Properties predicted by machine learning (not first-principles results).

Pm-3m TiIr3(110) on Pm-3m MgAg(110) by ML-r2SCAN+rVV10 (remark: this method failed a lab check) -> work of separation 3.43 J m⁻²
MgCdGe2As4 (I-4), interstitial Pt by an ML model of the study of a defect (r2SCAN+rVV10, against HSE06's band edges) (remark: further charges may be stable) -> formation energy of the defect with the Fermi level at mid-gap, under growth conditions that favour it 2.35 eV
Hf3Ru on amorphous HfO2 with 4.5 O/nm² between them by ML-DFT (r2SCAN) (remark: a learned potential made the glass) -> work of separation W_sep without relaxation 3.79 J m⁻²
monolayer HfSe2 on Ta(110) by ML-r2SCAN+rVV10 with HSE06 band edges (remark: this method failed a lab check) -> electron injection barrier 0.30 eV